Properties predicted by machine learning for real and hypothetical materials (not simulated directly):

With ML-r²SCAN+rVV10, we obtain for GaSb(110) covered by ZrSe3(001) (remark: this method failed a lab check) a work of separation of 0.24 J/m².
With ML-r2SCAN meta-GGA, we obtain for the (110) surface plane of Zr3N4 (zirconium(IV) nitride) (space group I-43d) (from the bulk band edges) an ionization potential of 3.10 eV.
With ML-r²SCAN+rVV10, we obtain for rhombohedral Al2O3(01-12) covered by NbSi2(0001) (remark: this method failed a lab check) a work of separation of 1.53 J/m².
With ML-r²SCAN+rVV10, we obtain for Cs7Cd3Te2As7 (space group Im-3m) a hole mass of 1.58 m_e.
With ML-r2SCAN meta-GGA, we obtain for FrK2CoO2 (space group I4/mmm) a mean electron mass of 0.78 electron masses.
With ML-r²SCAN with HSE06 band edges, we obtain for the point defect In_Si in Na5Nd4Si4O16F (space group I-4) (under the most favorable growth conditions for the defect) (remark: further charges may be stable) a formation energy with Fermi level in mid gap of 1.28 eV.
Calculations on the (112) surface of HoScHg (space group Pnma) with ML-DFT (PBEsol) yield a work function of 3.60 eV.
Calculations on HfMn2Co3Cu4P6 (space group Pm) with ML-r2SCAN meta-GGA yield an energy of formation of -0.51 eV per atom.
Calculations on the (001) surface plane of Ge (germanium) (space group Pnnm) (from the bulk band edges) with ML-r2SCAN meta-GGA yield an ionization potential of 4.71 eV.
Calculations on the point defect Cu_i in H2O (water) (space group Fm-3m) with ML-r²SCAN with HSE06 band edges (remark: further charges may be stable) yield a transition level above valence band (+1/0) of 6.26 eV.
With ML-r²SCAN+rVV10, we obtain for ScYTe3 (space group R3m) (temperature: 300) a mean lattice thermal conductivity with one isotope of each element at 300 K by the Boltzmann equation in r2SCAN of 4.3 W/(m K).
Calculations on InAs0.3125P0.6875/Al0.5Ga0.5As on InP(001) with ML-HSE06 with spin–orbit coupling (remark: this method failed a lab check) yield a hole barrier from the first layer into the second of -0.13 eV.
Calculations on GeSe(001) covered by tetragonal YSi2(001) with ML-r²SCAN+rVV10 (remark: this method failed a lab check) yield a work of separation of 0.71 J/m².
With ML-r²SCAN+rVV10 with HSE06 band edges, we obtain for P-3m1 La2O3(0001) on F-43m AlAs(100) a valence offset (film less substrate) of -2.61 eV.
With ML-r2SCAN meta-GGA, we obtain for Y9Mg2Al4N12 (space group Cm) a resistivity at 300 K of 37.8 μΩ cm.
With ML-r2SCAN meta-GGA, we obtain for amorphous MgAlSiOx (Mg:Al:Si = 47:38:15) (remark: a learned potential made the glass) a formation energy of -2.98 eV/atom.